Neither calculated nor measured, every value below is a machine-learned model's estimate of what the named method would find. Some random noise has been added.

Entry for the CZnV complex in diamond cubic Si (Fd-3m) (remark: all defects neutral): ML-predicted HSE06 hybrid DFT overall binding energy = 2.4 eV.
In the case of a Nb–Au defect pair (Nb<sub>i</sub>–Au<sub>i</sub>) in diamond cubic silicon, the complex binding energy for neutral pair from neutral constituents (positive = bound) from ML-predicted HSE06 hybrid DFT is about 1.32 eV.
The table lists the ML-predicted HSE06 hybrid DFT interstitial binding energy (relative to the existing neutral cluster and a distant neutral interstitial, positive if bound) for S at an interstitial site added to a vacancy with three Bi on neighbouring lattice sites in diamond-cubic Ge as 1.2 eV.
According to ML-predicted HSE06 hybrid DFT, the incremental interstitial binding energy for a single Hf interstitial trapped by the vacancy-dopant cluster SbV in diamond cubic Si (remark: all defects neutral) equals about 3.1 eV.
In this work, the E_b (neutral defects, positive means attraction) for Au on Si's site next to Br on Si's site in diamond cubic Si (Fd-3m) at the ML-predicted HSE06 hybrid DFT level is about 2.83 eV.
ML-predicted HSE06 hybrid DFT | S on Ge's site next to interstitial Ni in zinc-blende SiGe (F-43m, an ordered alloy) | E$_{bind}$ for neutral pair from neutral constituents (positive if bound) | 1.5 eV
Using ML-predicted HSE06 hybrid DFT, we find that the complex binding energy (positive = bound) for neutral defects for P on Ge's site next to Re on Si's site in zinc-blende SiGe (F-43m, an ordered alloy) is 1.8 eV.
The full dissociation energy (cost of separating the cluster into a vacancy and individual dopants, all neutral) for the Sb2InV cluster in diamond-cubic Ge (Fd-3m), according to ML-predicted HSE06 hybrid DFT, is 4.0 eV.
Based on ML-predicted HSE06 hybrid DFT, the binding energy (neutral defects, energy cost of separating the pair) for a missing germanium atom next to a manganese interstitial defect in zinc blende Si$_{0.5}$Ge$_{0.5}$ (F$\bar{4}$3m, no. 216, ordered alloy) is estimated at 3.22 eV.
Using ML-predicted HSE06 hybrid DFT, we find that the interstitial binding energy (relative to the existing neutral cluster and a distant neutral interstitial, positive if bound) for a vacancy decorated with two Zn on adjacent substitutional sites in diamond cubic Si (Fd-3m) after capturing the B interstitial is 4.61 eV.
